Estimates for ideal, clean interfaces

According to estimated r2SCAN+rVV10, cubic LiAlGe(110) on top of tetragonal CuAlS2(110) has an ideal work of separation (W_sep) of 0.75 J m-2.
At the estimated r2SCAN+rVV10 level, cubic VTc(110) on top of tetragonal LaCuOSe(101) (remark: this method failed a lab check: work of separation) shows an ideal work of separation (W_sep) of 2.04 J m-2.
According to estimated r2SCAN+rVV10, Pt(001)/tungsten carbide-type MoC(10−11) (remark: this method has passed no lab check, and failed one on pairs that react) has a separation work of 4.87 J m-2.
According to estimated r2SCAN+rVV10, Na(110)/rock salt-type NbN(001) (remark: this method has passed no lab check, and failed one on pairs that react) has a separation work of 0.76 J m-2.
At the estimated r2SCAN+rVV10 level, Cmcm SrSn(111) on P63/mmc Sm(0001) shows an ideal work of separation (W_sep) of 1.47 J m-2.
At the estimated r2SCAN+rVV10 level, CuZn(110)/anti-CdI2-type Nb2C(01−11) (remark: this method has passed no lab check, and failed one on pairs that react) shows a separation work of 2.99 J m-2.
According to estimated r2SCAN+rVV10, monoclinic Cu2GeS3(010) on top of orthorhombic Na2PtO2(010) has an ideal work of separation (W_sep) of 0.78 J m-2.
At the estimated r2SCAN+rVV10 level, cubic ZrRu(110) on top of tetragonal Ti5Se4(100) shows an ideal work of separation (W_sep) of 1.83 J m-2.